Surrogate-model predictions

Formula & Functional & Remark & W$_{sep}$ [J/m²] \\
\hline
body-centered tetragonal In(110)/half-Heusler ThNiSn(110) stack & ML-r2SCAN+rVV10 & this method failed a lab check: work of separation & 1.71 \\